The numbers that follow are not calculations or measurements: all are machine-learned estimates of what the specified method would give. Some random noise has been added.

At the estimated r2SCAN level, the interface segregation energy (referenced to the dopant inside the semiconductor, negative if the best interface site attracts it) for one Sn atom in place of a host Si atom at the junction of PtGe (MnP type) and Si(111) (remark: an idealized interface) is -0.23 eV.
Q: What is the estimated r2SCAN interfacial segregation energy for the RhSb (relaxed from COD 9009911)/Si(001) interface with Se occupying one Si site (remark: an idealized interface)? A: -2.4 eV.
Estimated r2SCAN | one Ga atom in place of a host Si atom placed at the WGe2-on-Si(111) interface (remark: an idealized interface) | segregation energy (best interface site versus semiconductor bulk, negative values favour pile-up) | about -0.8 eV
For the segregation energy (best interface site versus semiconductor bulk, negative values favour pile-up) for a single Co interstitial at the interface of Ti5Ge3 on Ge(001) (remark: an idealized interface), the estimated r2SCAN value is -2.6 eV.
